These notes report only estimates from a machine-learned model of what the named methods would give, not calculations or measurements. Some random noise has been added.

System: an interstitial Pd atom and the Cd-on-Ti substitution side by side in SrTiO3; functional: ML-estimated HSE06; pair binding energy (energy of the isolated neutral defects minus that of the neutral pair): 4.0 eV.
If you need the work of adhesion (energy per area to part the interface into relaxed surfaces, leaving the impurity where the energy is lower) for the Rh(111)-on-α-silicon nitride-type Si3N4(0001) interface carrying 5.8 atoms of B per square nanometre (remark: this method failed its lab check), ML-estimated r2SCAN+rVV10 gives 3.41 J/m2.
With exchange and correlation described by ML-estimated HSE06, the stepwise interstitial binding energy for a single Zr interstitial held at the vacancy-dopant cluster Zn2V in Ge (remark: all defects neutral) is 2.3 eV.
With the ML-estimated r2SCAN functional, the separation energy per unit area (after relaxation, impurity kept on the side that minimizes the energy) for Ni(001) bonded to SrO-ended cubic perovskite-type SrTiO3(001) with 9.2 atoms of B per square nanometre in between (remark: not checked against measurements) works out to 2.2 J/m2.
